Surrogate-model predictions

Formula  Symmetry  Case  Functional  Remark  Result
CuAu-I ordered InGaAs2  -  pair made of a gallium vacancy and copper substituting for gallium, ordered arrangement of the alloy atoms  surrogate hybrid DFT (HSE06)  shallow levels aren't counted  (0/-1) acceptor level above the valence band 0.05 eV
zinc-blende SiGe  -  pair made of strontium substituting for silicon and arsenic substituting for silicon, ordered arrangement of the alloy atoms  surrogate hybrid DFT (HSE06)  -  E_b (Fermi energy at mid-gap, energy released on pairing) 0.48 eV
hexagonal GaN  -  pair made of a cobalt interstitial and calcium substituting for gallium  ML-estimated hybrid DFT (HSE06)  -  E_b (Ca_Ga (q = 0) + Co_i (q = +2) → (Ca_Ga-Co_i) (q = +2), energy released on pairing) 1.42 eV
β-Ga2O3  -  pair made of a sodium interstitial and tin substituting for gallium  ML-predicted hybrid DFT (HSE06)  -  E_b (Sn_Ga (q = +1) + Na_i (q = +1) → (Sn_Ga-Na_i) (q = +2), energy released on pairing) -0.38 eV
InGaZnO4  P2/m  Ga on Zn's site next to W on Zn's site, an ordered alloy  ML-predicted hybrid DFT (HSE06)  shallow levels aren't counted  (+5/+4) transition level above the valence band 1.25 eV
3C-SiC  F-43m  In on C's site next to interstitial vanadium (V, which isn't a vacancy)  ML-estimated hybrid DFT (HSE06)  -  E_b (Fermi energy at mid-gap, energy released on pairing) 1.68 eV
wurtzite AlN  P63mc  Ag on Al's site next to Fe on Al's site  ML-estimated hybrid DFT (HSE06)  -  E_b (Ag_Al (q = -1) + Fe_Al (q = 0) → (Ag_Al-Fe_Al) (q = -1), energy released on pairing) 0.36 eV
La2O3  P-3m1  S migration by the interstitial mechanism, hexagonal, charge 0  ML-DFT (r2SCAN)  -  migration barrier 0.89 eV